Output of a DFT surrogate for real and hypothetical materials (not calculations):

With ML-r2SCAN+rVV10 shifted to the HSE06 gap, we obtain for NaYCu2Br6 (space group R3) an absorption coefficient at 589 nm from direct transitions of 0.0 per μm.
With ML-r2SCAN+rVV10 shifted to the HSE06 gap, we obtain for C12H8Br2MnP4 (space group Pnnm) an absorption coefficient at 589 nm from direct transitions of 0.0 per μm.
Calculations on K3 O9 Sc1 U2 (space group P-3m1) with ML-r2SCAN shifted to the HSE06 gap yield an absorption coefficient at 589 nm from direct transitions of 0.0 per μm.
Calculations on Ca(OH)F (space group P212121) with ML-r2SCAN+U shifted to the HSE06 gap yield an absorption coefficient at 589 nm from direct transitions of 0.0 per μm.
Calculations on Ca4Al6TeO12 (space group P-1) with ML-r2SCAN shifted to the HSE06 gap+SOC yield an absorption coefficient at 589 nm from direct transitions of 0.0 per μm.
Calculations on MnPd2O6 (space group Pnnm) with ML-r2SCAN shifted to the HSE06 gap yield an absorption coefficient at 589 nm from direct transitions of 17.5 per μm.
Calculations on Fr2K2NaLi7Sb4 (space group Pm) with ML-r2SCAN+rVV10 shifted to the HSE06 gap yield an absorption coefficient at 589 nm from direct transitions of 5.7 per μm.
With ML-r2SCAN shifted to the HSE06 gap, we obtain for Co2ZnF6 (space group Cmce) an absorption coefficient at 589 nm from direct transitions of 0.0 per μm.
Calculations on As2 O7 V1 (space group P21/c) with ML-r2SCAN shifted to the HSE06 gap yield an absorption coefficient at 589 nm from direct transitions of 0.0 per μm.
With ML-r2SCAN+rVV10 shifted to the HSE06 gap, we obtain for C15H17BrO (space group P21) an absorption coefficient at 589 nm from direct transitions of 0.0 per μm.
With ML-r2SCAN shifted to the HSE06 gap, we obtain for tellurium(VI) oxide (space group P6/mmm) an absorption coefficient at 589 nm from direct transitions of 0.0 per μm.
Calculations on strontium hexafluorozirconate (space group R-3m) with ML-r2SCAN shifted to the HSE06 gap yield an absorption coefficient at 589 nm from direct transitions of 0.0 per μm.
Calculations on CsKSeS (space group P3m1) with ML-r2SCAN+rVV10 shifted to the HSE06 gap yield an absorption coefficient at 589 nm from direct transitions of 0.0 per μm.
With ML-r2SCAN shifted to the HSE06 gap, we obtain for Ca4 F18 Hg2 Na3 Rb3 (space group P-1) an absorption coefficient at 589 nm from direct transitions of 0.0 per μm.
Calculations on Ba2 Cs2 O6 Pu1 (space group P21/m) with ML-r2SCAN+U shifted to the HSE06 gap yield an absorption coefficient at 589 nm from direct transitions of 0.0 per μm.
Calculations on Ca1 Li2 S4 Si1 (space group I-42m) with ML-r2SCAN shifted to the HSE06 gap yield an absorption coefficient at 589 nm from direct transitions of 0.0 per μm.
With ML-r2SCAN shifted to the HSE06 gap, we obtain for Nd2 O4 Sr1 (space group Pnma) an absorption coefficient at 589 nm from direct transitions of 0.0 per μm.
With ML-r2SCAN+U shifted to the HSE06 gap, we obtain for Pb2OF3 (space group Imma) an absorption coefficient at 589 nm from direct transitions of 0.0 per μm.
With ML-r2SCAN+U shifted to the HSE06 gap, we obtain for strontium metavanadate (space group C2/m) an absorption coefficient at 589 nm from direct transitions of 0.0 per μm.
With ML-r2SCAN shifted to the HSE06 gap, we obtain for As1 Na4 P1 Rb2 (space group Pmm2) an absorption coefficient at 589 nm from direct transitions of 11.0 per μm.
Calculations on KClF (space group I4/mmm) with ML-r2SCAN+rVV10 shifted to the HSE06 gap yield an absorption coefficient at 589 nm from direct transitions of 0.0 per μm.
With ML-r2SCAN shifted to the HSE06 gap, we obtain for Gd1 N3 Zn3 (space group P63/mmc) an absorption coefficient at 589 nm from direct transitions of 3.5 per μm.
With ML-r2SCAN+rVV10 shifted to the HSE06 gap, we obtain for Cs3 F4 K1 O2 Rb4 (space group I4/mmm) an absorption coefficient at 589 nm from direct transitions of 0.1 per μm.
With ML-r2SCAN shifted to the HSE06 gap+SOC, we obtain for As1 K1 Pb1 (space group C2/c) an absorption coefficient at 589 nm from direct transitions of 27.3 per μm.